Predictions of a model fitted to DFT (not first-principles results).

NbAu2 on top of ZnO(0001) / ML-r2SCAN / specific interfacial energy: -0.08 J m⁻²
CrB2 on top of Ge(001) / ML-r2SCAN / specific interfacial energy: 1.72 J m⁻²